Estimates, from a fitted model

# ML-estimated lattice constant a [angstroms]; ML-estimated heat conductivity [W/(m K)]
cesium cerium telluride (CsCeTe2) (R-3m) is 4.771, 0.94
P63/mmc S0.9Pt0.1 is 9.49, 4.11
I41/amd Y0.392Lu0.588La0.02V0.96P0.04O4 is 7.20, 6.9
YbTa2 intermetallic (Fd-3m) is 7.58, 14.0
barium strontium niobium sulfide (Ba3SrNb2S9) (P-3m1) is 6.64, 0.72
I41/amd FeCoN4O8 is 9.43, 2.90
P4/nmm LaAsSI is 4.999, 1.35
PdPt3 intermetallic (Fm-3m) is 4.259, 61
P4bm Ba2MnSi2IO7 is 9.37, 1.58
Fm-3m FeH6NaRb2 is 9.08, 1.56
P4/nmm DyBaOSe is 4.434, 8.3
I4/mmm Cs2Pt(IBr2)2 is 9.45, 0.479
Fm-3m AlNbIr2 is 5.864, 17.4
I4/mmm ErTiCu11 is 7.61, 32.9
P63/mmc Y0.32La1.68Ni7 is 5.298, 13.3
R-3m Y3Co2Sb3O14 is 6.44, 3.06
rubidium dysprosium selenide (RbDySe2) (R-3m) is 4.207, 2.19
Yb4Rh7Sn6 intermetallic (Im-3m) is 7.05, 19.6
Pb1.84Bi0.16Pd intermetallic (I4/mcm) is 7.63, 13.5
Fd-3m Hf4Hg2N is 8.61, 8.5
P63/mcm Y5Si1.48Sb1.52 is 8.51, 2.30
hafnium aluminum silicide (Hf3Al1.03Si0.97) (P4/mbm) is 7.31, 14.1
zirconium gallium boride (Zr3Ga20B6) (Fm-3m) is 7.17, 21.2
P42/mnm Cd0.5F6Ni1.5Zn is 5.118, 3.10